Values estimated by a neural network for possibly hypothetical materials (not first-principles results)

ML-r²SCAN+rVV10 run on Ca₂N/1L PdSe₂ finished: unrelaxed interfacial cleavage energy = 2.68 J m⁻²
ML-r²SCAN+rVV10 run on glassy Si–W–O (25.4 at.% Si, 6 at.% W and 68.7 at.% O) (remark: a learned potential made the glass) finished: formation energy per atom = -2.77 eV atom⁻¹
ML-r2SCAN run on HfPd₃ contact on AlSb (110) finished: γ_int = 0.72 J m⁻²
ML-r²SCAN+D3 run on amorphous Sb28As9Se63 (remark: a learned potential made the glass) finished: estimated electronic gap not counting tail states = 1.34 eV
ML-r2SCAN run on RuSiSr₂ in R3m, #160, (101̄4) surface finished: electron work function = 2.82 eV
ML-r²SCAN+rVV10 run on Cl₉CsLi₂Rb₆ in Im3̄, #204 finished: CBM effective mass = 0.46 m_0
ML-r²SCANh run on Cl₄CuNa₃ in Pmn2₁, #31 finished: εs = 4.85
ML-r2SCAN run on SiCo/a-HfO₂ (remark: a learned potential made the glass; this method failed a lab check) finished: effective work function = 4.04 eV
ML-r2SCAN run on NbRuV₂ in P4/mmm, #123 finished: heat of formation = -0.26 eV atom⁻¹
ML-r²SCAN and r²SCAN+rVV10 run on Ga₂Mg₂Se₅ in P3̄m1, #164 finished: optical permittivity ε_opt = 6.24
ML-HSE06 run on CuK₅Sb₂ in R3̄m, #166 finished: estimated energy gap = 1.60 eV
an ML model of a learned potential run on glassy Mg–Si–Al–Ti–O (18.7 at.% Mg, 9.8 at.% Si, 6.5 at.% Al, 5.7 at.% Ti and 59.3 at.% O) finished: mass density = 2.94 g/cm³
ML-r2SCAN run on KLaO₃Pd in C2/m, #12 finished: hole effective mass = 3.08 m_0
ML-r2SCAN run on HfLa₂O₇Ti in Ima2, #46 finished: CBM effective mass = 5.6 m_0
ML-r²SCAN+rVV10 run on glassy Hf–Ti–La–Al–O (24 at.% Hf, 4.8 at.% Ti, 3.8 at.% La, 1.7 at.% Al and 65.8 at.% O) (remark: a learned potential made the glass) finished: formation energy per atom = -3.67 eV atom⁻¹
an ML model of a dielectric-dependent hybrid + spin-orbit coupling run on β-(InₓGa₁₋ₓ)₂O₃ (x = 0.125)/β-Al₀.₂₅In₀.₅Ga₁.₂₅O₃ interface, coherently strained to (2̄01)-oriented β-Ga₂O₃ (remark: this method failed a lab check) finished: conduction band offset Ec(β-Al₀.₂₅In₀.₅Ga₁.₂₅O₃) − Ec(β-In₀.₂₅Ga₁.₇₅O₃) = 0.00 eV